Rb4TlF5 (I4132) | ML-r2SCAN | average electron effective mass 1.13 m0
Sr2SCl2 (P4/mbm) | ML-r2SCAN+rVV10 | average electron effective mass 0.62 m0
Dy3CoGaSe7 (P63) | ML-r2SCAN | average electron effective mass 7.3 m0
Be3SnS4 (Pmm2) | ML-r2SCAN+rVV10 | average electron effective mass 0.45 m0
C14H28NiNa2O20 (P-1) | ML-r2SCAN+U+rVV10 | average electron effective mass 10.7 m0
Sm3GaS6 (Cmc21) | ML-r2SCAN | average electron effective mass 0.88 m0
ZnSDyN (C2/c) | ML-r2SCAN | average electron effective mass 0.75 m0
Ba5Te4Se (I4/mmm) | ML-r2SCAN+rVV10 | average electron effective mass 0.40 m0
Al2SnS4 (Pnna) | ML-r2SCAN+rVV10 | average electron effective mass 0.78 m0
K3NaBr4 (Cmmm) | ML-r2SCAN+rVV10 | average electron effective mass 0.37 m0
CsBiGeTe4 (P21/c) | ML-r2SCAN+rVV10 | average electron effective mass 0.40 m0
MgSb2Se4 (R-3m) | ML-r2SCAN+rVV10 | average electron effective mass 0.223 m0
Ca2H14CuF8N2O4V2 (P-1) | ML-r2SCAN+U+rVV10 | average electron effective mass 23.7 m0
CaSnO3 (P21/c) | ML-r2SCAN | average electron effective mass 0.39 m0
Na2CaCdAs2 (Pmc21) | ML-r2SCAN+rVV10 | average electron effective mass 0.108 m0
Ti2ZnFeB4O12 (R-3) | ML-r2SCAN+U | average electron effective mass 12.3 m0